About these data: all values are estimated by a machine-learned model of the named method and are neither calculated nor measured. Some random noise has been added.

If surrogate HSE06 is used for a vacancy of O next to Sb on Be's site in wurtzite BeO (P63mc), the resulting pair binding energy (positive means attraction) for neutral pair from neutral constituents is about 4.01 eV.
Surrogate r²SCAN segregation energy (energy change on moving the dopant from inside the semiconductor to its most stable interface site) for boron at an interstitial site at the boundary between SiGe(110) and a film of Sc3Si5 (remark: an idealized interface): -4.04 eV.
In the surrogate HSE06 description of the Li(i)–Ba(Si) center in zinc-blende Si0.5Ge0.5 (atomically ordered alloy), the E_bind (neutral defects, energy released on pairing) is 1.7 eV.
Using surrogate r²SCAN, we find that the segregation energy (best interface site versus semiconductor bulk, negative values favour pile-up) for one silicon atom in place of a host Ge atom at the interface that Ge(100) forms with a-HfO2 (remark: an idealized interface; a learned potential made the glass) is -1.90 eV.
According to surrogate HSE06, the binding energy (positive if they attract) (between neutral defects) for the Naᵢ–Znᵢ center in Si equals 1.1 eV.
Here the work of adhesion (energy per area to part the interface into relaxed surfaces, leaving the impurity where the energy is lower) for In(101) bonded to tungsten carbide-type TaN(10-10) with 6.5 atoms/nm² of nitrogen in between (remark: not checked against measurements) is given by surrogate r²SCAN as 0.6 J m⁻².
For the work of separation (relaxed, with the impurity staying on whichever surface gives the lower energy) of the Cr(110)/β-silicon nitride-type Si3N4(10-10) interface with a sheet density of 9.1e14 hydrogen atoms per cm² (remark: this method failed its lab check), surrogate r²SCAN+rVV10 yields 2.3 J m⁻².
The predicted relaxed work of separation for Ta3N5(110) coated with Ag(111), with sulfur at a dose of 1.2e15 cm^-2 at the boundary (remark: not checked against measurements), using surrogate r²SCAN, is about 0.49 J m⁻².
The surrogate HSE06 data give the binding energy (positive if they attract) (between neutral defects) for the Sb-Na pair (Sb_{S}–Na_{i}) in cubic ZnS as about 3.2 eV.
The predicted binding energy (positive if they attract) (between neutral defects) for the antimony-yttrium pair (Sb_Ge–Y_Ge) in germanium (Ge), using surrogate HSE06, is about 1.90 eV.
The separation energy per unit area (after relaxation, impurity kept on the side that minimizes the energy) that surrogate r²SCAN assigns to a film of Bi(0001) on YVO4(100) with 4.5e14 chromium atoms per square centimetre at the interface (remark: not checked against measurements) is 0.8 J m⁻².
We report the surrogate r²SCAN dopant segregation energy (best interface site relative to the semiconductor interior, negative if the interface is preferred) for an interface between TaCr2 (relaxed from COD 1527318) and Si(111) containing antimony substituting for Si (remark: an idealized interface) as -1.4 eV.
This section concerns the Zr_i defect at the junction of Ti2AlN (MAX phase) and Si(110) (remark: an idealized interface), whose interfacial segregation energy (energy at the preferred interface site, taking the semiconductor interior as zero) in surrogate r²SCAN is -2.6 eV.
The surrogate r²SCAN+rVV10 functional places the relaxed adhesion energy (work per area to split the interface, minimized over which surface keeps the impurity) for the Ni(001)/Mg-terminated KMgF3(001) stack with phosphorus impurities at 1.1e15 cm⁻² between the layers (remark: this method failed a lab check: a work of adhesion's change between two substrates) at 0.57 J m⁻².
For a system consisting of Ru(0001) on baddeleyite-type ZrO2(-111) with oxygen impurities at 1.4e15 cm⁻² between them (remark: this method failed a lab check: a work of adhesion's change between two substrates), the surrogate r²SCAN+rVV10 work of separation after relaxation is about 0.5 J m⁻².
We consider one cobalt atom in an interstitial position at the buried interface of Os (hcp)-covered Si(100) (remark: an idealized interface), for which the surrogate r²SCAN best-site segregation energy (interface minus semiconductor interior) is -2.1 eV.
For a system consisting of beryllium at a site normally held by Si at an interface site in the ScGe (CrB type)/Si(110) stack (remark: an idealized interface), the surrogate r²SCAN best-site segregation energy is about -2.1 eV.
Surrogate r²SCAN | an overlayer of Ta(110) on TiAl-terminated Ti3AlN(001) with 8.9 atoms of fluorine per square nanometre at the buried interface (remark: not checked against measurements) | work of separation (relaxed, with the impurity staying on whichever surface gives the lower energy) | 1.0 J m⁻²
